Properties predicted by machine learning for possibly hypothetical materials.

a hexagonal PdTe (10-10)/orthorhombic TaVO5 (100) Schottky contact was studied in ML-r2SCAN+rVV10 with HSE06 band edges (remark: this method failed a lab check), where its electron barrier equals 0.13 eV.
P-6m2 WN(0001) on P63mc ZnS(10-10) [4H polytype] was studied in ML-r2SCAN+rVV10 with HSE06 band edges (remark: this method failed a lab check), where its electron barrier equals 1.21 eV.
a hexagonal TiB2 (10-12)/anti-bixbyite Mg3P2 (110) Schottky contact was studied in ML-r2SCAN+rVV10 with HSE06 band edges (remark: this method failed a lab check), where its electron barrier equals 0.37 eV.
a L12 ThRh3 (100)/rhombohedral AgScO2 (01-12) Schottky contact was studied in ML-r2SCAN+rVV10 with HSE06 band edges (remark: this method failed a lab check), where its electron barrier equals 1.29 eV.
Within ML-r2SCAN+rVV10 with HSE06 band edges, Fm-3m Co2FeAl(100) on I4/mmm Ba2ZrO4(001) (remark: this method failed a lab check) is found to have an electron barrier of 0.93 eV.
Within ML-r2SCAN+rVV10 with HSE06 band edges, I4/mcm Ta2Ni(110) on P4/nmm WO3(001) (remark: this method failed a lab check) is found to have an electron barrier of -0.96 eV.
a tetragonal VNi3 (001)/rock-salt MgO (100) Schottky contact, lattice match 2 was studied in ML-r2SCAN+rVV10 with HSE06 band edges (remark: this method failed a lab check), where its electron barrier equals 2.44 eV.
Within ML-r2SCAN+rVV10 with HSE06 band edges, a hexagonal WN (10-10)/hexagonal BaNiO3 (10-10) Schottky contact (remark: this method failed a lab check) is found to have an electron barrier of 0.86 eV.